According to ML-r2SCAN with HSE06 band edges, Li substituting for Hg (LiHg) in tetragonal Ag<sub>2</sub>HgSiS<sub>4</sub> (space group I-42m) (optimal growth conditions for forming the defect) (remark: further charges may be stable) has a formation energy at the VBM for charge state +1 of 0.95 eV.
At the ML-r2SCAN with HSE06 band edges level, C substituting for N (CN) in hexagonal Hf<sub>2</sub>N<sub>2</sub>Se (space group P6<sub>3</sub>/mmc) (optimal growth conditions for forming the defect) (remark: further charges may be stable) shows a formation energy at the VBM for charge state +1 of 2.11 eV.
According to ML-r2SCAN+rVV10 with HSE06 band edges, Al substituting for Hg (AlHg) in orthorhombic MgHg<sub>2</sub>Se<sub>3</sub> (space group Imm2) (optimal growth conditions for forming the defect) (remark: further charges may be stable) has a formation energy at the VBM for charge state +1 of -0.85 eV.
According to ML-r2SCAN with HSE06 band edges, interstitial H in CaGeO3 (space group I41/a) (in the growth that favours it most) (remark: further charges may be stable) has a formation energy at the VBM for charge state +1 of -2.06 eV.
At the ML-r2SCAN with HSE06 band edges level, Li on Nb's site in Li2TaNbO6 (space group R3) (in the growth that favours it most) (remark: further charges may be stable) shows a formation energy at the VBM for charge state +1 of 3.53 eV.
At the ML-r2SCAN with HSE06 band edges level, a Dy vacancy (VDy) in monoclinic Ba<sub>2</sub>DySbO<sub>6</sub> (space group P2<sub>1</sub>/c) (optimal growth conditions for forming the defect) (remark: further charges may be stable) shows a formation energy at the VBM for charge state +1 of 3.47 eV.
According to ML-r2SCAN+rVV10 with HSE06 band edges, interstitial H in BiIn2GaS6 (space group P21/m) (in the growth that favours it most) (remark: further charges may be stable) has a formation energy at the VBM for charge state +1 of -0.38 eV.
At the ML-r2SCAN with HSE06 band edges level, Cr substituting for Al (CrAl) in orthorhombic YAl<sub>4</sub>N<sub>5</sub> (space group Pca2<sub>1</sub>) (optimal growth conditions for forming the defect) (remark: further charges may be stable) shows a formation energy at the VBM for charge state +1 of -0.79 eV.
According to ML-r2SCAN with HSE06 band edges, a H interstitial defect (H<sub>i</sub>) in triclinic SrSi<sub>7</sub>P<sub>10</sub> (space group P1) (optimal growth conditions for forming the defect) (remark: further charges may be stable) has a formation energy at the VBM for charge state +1 of -0.12 eV.
At the ML-r2SCAN+rVV10 with HSE06 band edges level, F substituting for S (FS) in tetragonal FeGa<sub>2</sub>S<sub>4</sub> (space group I-4) (optimal growth conditions for forming the defect) (remark: further charges may be stable) shows a formation energy at the VBM for charge state +1 of 0.09 eV.
At the ML-r2SCAN+rVV10 with HSE06 band edges level, a H interstitial defect (H<sub>i</sub>) in monoclinic MgNbIn<sub>31</sub>Sb<sub>34</sub> (space group P2<sub>1</sub>) (optimal growth conditions for forming the defect) (remark: further charges may be stable) shows a formation energy at the VBM for charge state +1 of 1.13 eV.
According to ML-r2SCAN+rVV10 with HSE06 band edges, Mg substituting for Ca (MgCa) in monoclinic SrCa<sub>6</sub>Zn<sub>3</sub>GeSe<sub>11</sub> (space group Cc) (optimal growth conditions for forming the defect) (remark: further charges may be stable) has a formation energy at the VBM for charge state +1 of 0.18 eV.
According to ML-r2SCAN with HSE06 band edges, a Dy vacancy (VDy) in hexagonal Dy<sub>2</sub>ZrFeCuS<sub>7</sub> (space group P-62m) (optimal growth conditions for forming the defect) (remark: further charges may be stable) has a formation energy at the VBM for charge state +1 of 2.05 eV.
At the ML-r2SCAN with HSE06 band edges level, Dy substituting for Cd (DyCd) in cubic CdS (space group Fm-3m) (optimal growth conditions for forming the defect) (remark: further charges may be stable) shows a formation energy at the VBM for charge state +1 of -1.54 eV.
According to ML-r2SCAN with HSE06 band edges, N substituting for O (NO) in orthorhombic PtP<sub>2</sub>O<sub>6</sub> (space group Pmna) (optimal growth conditions for forming the defect) (remark: further charges may be stable) has a formation energy at the VBM for charge state +1 of 3.00 eV.
According to ML-r2SCAN with HSE06 band edges, a Se vacancy (VSe) in tetragonal Mn<sub>3</sub>BeSe<sub>4</sub> (space group I-42m) (optimal growth conditions for forming the defect) (remark: further charges may be stable) has a formation energy at the VBM for charge state +1 of 1.28 eV.
According to ML-r2SCAN with HSE06 band edges, interstitial H in ZnAlPSe (space group R3m) (in the growth that favours it most) (remark: further charges may be stable) has a formation energy at the VBM for charge state +1 of 0.69 eV.
According to ML-r2SCAN+rVV10 with HSE06 band edges, Sr substituting for Ca (SrCa) in tetragonal Li<sub>6</sub>Ca<sub>3</sub>Tm<sub>2</sub>Ge<sub>3</sub>Te<sub>14</sub> (space group I-42m) (optimal growth conditions for forming the defect) (remark: further charges may be stable) has a formation energy at the VBM for charge state +1 of 0.28 eV.
At the ML-r2SCAN with HSE06 band edges level, an O vacancy (VO) in monoclinic Ba<sub>7</sub>Zr(BO<sub>3</sub>)<sub>6</sub> (space group Cc) (optimal growth conditions for forming the defect) (remark: further charges may be stable) shows a formation energy at the VBM for charge state +1 of -1.63 eV.
According to ML-r2SCAN+rVV10 with HSE06 band edges, Sn substituting for In (SnIn) in monoclinic InSb<sub>2</sub>Se<sub>4</sub>Cl (space group C2/m) (optimal growth conditions for forming the defect) (remark: further charges may be stable) has a formation energy at the VBM for charge state +1 of -0.75 eV.
According to ML-r2SCAN+rVV10 with HSE06 band edges, Hf on Cd's site in CdTe (space group P6422) (in the growth that favours it most) (remark: further charges may be stable) has a formation energy at the VBM for charge state +1 of 0.75 eV.
According to ML-r2SCAN with HSE06 band edges, Sr on the Dy site (Sr<sub>Dy</sub>) in monoclinic Sr<sub>2</sub>DyVO<sub>6</sub> (space group P2<sub>1</sub>/c) (optimal growth conditions for forming the defect) (remark: further charges may be stable) has a formation energy at the VBM for charge state +1 of 1.09 eV.
According to ML-r2SCAN with HSE06 band edges, Sb substituting for Sn (SbSn) in tetragonal Cu<sub>2</sub>ZnSnSe<sub>4</sub> (space group I-4) (optimal growth conditions for forming the defect) (remark: further charges may be stable) has a formation energy at the VBM for charge state +1 of 0.30 eV.
At the ML-r2SCAN with HSE06 band edges level, Li substituting for Cd (LiCd) in tetragonal Cd<sub>2</sub>SnGeP<sub>4</sub> (space group I-4) (optimal growth conditions for forming the defect) (remark: further charges may be stable) shows a formation energy at the VBM for charge state +1 of 1.54 eV.
According to ML-r2SCAN+rVV10 with HSE06 band edges, I substituting for Te (ITe) in monoclinic Ag<sub>2</sub>Al<sub>2</sub>Te<sub>3</sub>Se (space group C2) (optimal growth conditions for forming the defect) (remark: further charges may be stable) has a formation energy at the VBM for charge state +1 of 0.21 eV.
According to ML-r2SCAN with HSE06 band edges, Al substituting for Rb (AlRb) in triclinic Rb<sub>7</sub>Nd<sub>2</sub>Hg<sub>14</sub>O<sub>18</sub> (space group P-1) (optimal growth conditions for forming the defect) (remark: further charges may be stable) has a formation energy at the VBM for charge state +1 of 2.42 eV.
At the ML-r2SCAN+rVV10 with HSE06 band edges level, Ba substituting for Cd (BaCd) in rhombohedral Cd<sub>4</sub>SeS<sub>3</sub> (space group R3m) (optimal growth conditions for forming the defect) (remark: further charges may be stable) shows a formation energy at the VBM for charge state +1 of 1.45 eV.
According to ML-r2SCAN+rVV10 with HSE06 band edges, S on the Al site (SAl) in orthorhombic InAlS<sub>3</sub> (space group Cmc2<sub>1</sub>) (optimal growth conditions for forming the defect) (remark: further charges may be stable) has a formation energy at the VBM for charge state +1 of 0.50 eV.
According to ML-r2SCAN with HSE06 band edges, interstitial Rh (Rh<sub>i</sub>) in orthorhombic GaRhS<sub>3</sub> (space group Pnma) (optimal growth conditions for forming the defect) (remark: further charges may be stable) has a formation energy at the VBM for charge state +1 of 1.34 eV.
At the ML-r2SCAN with HSE06 band edges level, interstitial H in Ag2Zn3F8 (space group C2/m) (in the growth that favours it most) (remark: further charges may be stable) shows a formation energy at the VBM for charge state +1 of -0.75 eV.
At the ML-r2SCAN with HSE06 band edges level, Zr substituting for Y (ZrY) in cubic Y<sub>2</sub>Ge<sub>2</sub>O<sub>7</sub> (space group Fd-3m) (optimal growth conditions for forming the defect) (remark: further charges may be stable) shows a formation energy at the VBM for charge state +1 of -2.77 eV.
At the ML-r2SCAN with HSE06 band edges level, Te substituting for As (TeAs) in monoclinic CoAs<sub>2</sub> (optimal growth conditions for forming the defect) (remark: further charges may be stable) shows a formation energy at the VBM for charge state +1 of 0.02 eV.